Machine-learning estimates, not calculations

* diamond, In_C-Fe_i complex: ML-HSE06 (remark: shallow levels aren't counted) thermodynamic 0/-1 level above the valence band 4.73 eV
* quartz-type GeO2, Mn(i) in charge state 0: estimated r2SCAN long-range migration barrier 0.28 eV
* cuprite Cu2O, Co on interstitial sites carrying total charge +1: ML-estimated r2SCAN migration enthalpy 0.67 eV
* HfO2 (space group Pca21), W on Hf's site next to W on Hf's site: ML-HSE06 binding energy for W_Hf(+1) + W_Hf(+2) → W_Hf–W_Hf(+3) 0.07 eV
* zinc-blende SiGe (space group F-43m), 1NN complex of Sn on the Ge sublattice with Lu occupying one Ge site, an ordered alloy: surrogate HSE06 fixed-charge binding energy for Lu_Ge(+1) + Sn_Ge(0) → Lu_Ge–Sn_Ge(+1) 0.18 eV
* GaN (space group P63mc), 0 state of Zn_i, wurtzite: ML-estimated HSE06 hopping barrier for long-range diffusion 0.73 eV
* α-Al2O3, Zr on Al's site next to interstitial C: ML-predicted HSE06 (remark: shallow levels aren't counted) -1/-2 ionization level above the VBM 7.11 eV
* wurtzite BeO, nearest-neighbor pair of a Li interstitial and substitutional Ti on the Be sublattice: surrogate HSE06 energy released by the reaction Ti_Be(-2) + Li_i(-1) → Ti_Be–Li_i(-3) 1.6 eV
* 4H-SiC, nearest-neighbour pair of Sn occupying one C site and an extra O atom between lattice sites: estimated HSE06 (remark: shallow levels aren't counted) energy of the +1/0 transition below the conduction band bottom 2.07 eV
* α-quartz SiO2, N on O's site next to Nb on Si's site: ML-estimated HSE06 complex binding energy, N_O(-1) + Nb_Si(+1) → N_O–Nb_Si(0) 2.29 eV
* zinc-blende CdTe (space group F-43m), Ga on Cd's site next to Zn on Cd's site: estimated HSE06 Fermi-level-dependent binding energy at mid-gap 0.07 eV
* beta-Ga2O3 (space group C2/m), Ge_Ga substitution paired with an extra, interstitial Cl atom: ML-HSE06 binding energy for E_F pinned at mid-gap -0.46 eV
* β-Si3N4, 1NN complex of the C_i defect with C on the Si sublattice: estimated HSE06 reaction energy gain for C_Si(0) + C_i(-2) → C_Si–C_i(-2) 3.15 eV
* monoclinic ZrO2, Ag_Zr-Na_Zr complex: ML-HSE06 (remark: shallow levels aren't counted) energy of the -5/-6 transition above the valence band top 2.7 eV
* wurtzite ZnO, selenium on the oxygen site beside a Cu_Zn substitution: surrogate HSE06 binding energy for all-neutral constituents 0.39 eV
* c-silicon, pair made of a substitutional vanadium dopant and a substitutional Zn dopant: ML-HSE06 binding energy (positive if they attract) (vanadium_Si(+1) + Zn_Si(-1) → vanadium_Si–Zn_Si(0)) 1.31 eV